{"compound": "trigonal Zn6IrSr2", "space_group": "No. 164", "method": "ML-r²SCAN", "ωp [eV]": 4.12}